{"formula": "CsK2MgF5", "sg": "Immm", "xc": "ML-r2SCAN", "elastic constant C44 [GPa]": 14}
{"formula": "ZnInTeSe", "sg": "Cc", "case": "at 300 K", "xc": "ML-r2SCAN", "percentage of κ_lat carried by phonon coherences": 2}
{"formula": "Ga₀.₅₆₂₅In₀.₄₃₇₅P–In₀.₁₂₅Ga₀.₈₇₅As₀.₆₈₇₅Sb₀.₃₁₂₅ heterointerface, strained to In₀.₀₆₂₅Al₀.₉₃₇₅As (001)", "xc": "ML-HSE06 with spin–orbit coupling", "estimated band gap of In₀.₄₃₇₅Ga₀.₅₆₂₅P [eV]": 1.9}
{"formula": "orthorhombic Sr₄Sn₃O₁₀", "sg": "Cmmm", "xc": "ML-r2SCAN", "glass limit of κ_lat [W m-1 K-1]": 1.3}
{"formula": "orthorhombic Sr₃TeS₂", "sg": "Immm", "xc": "ML-r2SCAN+rVV10", "elastic constant C12 [GPa]": 16}
{"formula": "triclinic Sc₂Ga₄Si₃Ni₆Pd₃", "sg": "P-1", "xc": "ML-r2SCAN", "abs((N_↑ − N_↓)/(N_↑ + N_↓)) at EF [%]": 3}
{"formula": "tetragonal VFe₃Zr₁₂", "sg": "P4/mmm", "xc": "ML-r2SCAN", "product of resistivity and electron mean free path along the least favourable axis [×10⁻¹⁶ Ω m²]": 22}
{"formula": "orthorhombic HGaO₂", "sg": "Pna2₁", "case": "(1 0 0) surface plane", "xc": "ML-r2SCAN", "estimated surface band gap [eV]": 3.6}
{"formula": "monoclinic ordered Li₄GeTe₀.₅Se₃.₅", "sg": "Pm", "xc": "ML-r2SCAN+rVV10 and r2SCAN", "highest longitudinal piezoelectric constant e [C/m2]": 0.2}
{"formula": "trigonal Ce₂Po₃", "sg": "P-3m1", "xc": "ML-r2SCAN+U", "ωLO,max at Γ [cm^-1]": 141}
{"formula": "tetragonal La₂Pd₄SnP₃", "sg": "P-4m2", "xc": "ML-r2SCAN", "hyperbolic bandwidth [eV]": 0.00}
{"formula": "HfLiZn2", "sg": "Fm-3m", "xc": "ML-r2SCAN", "cohesive energy Ec [eV atom⁻¹]": 2.9}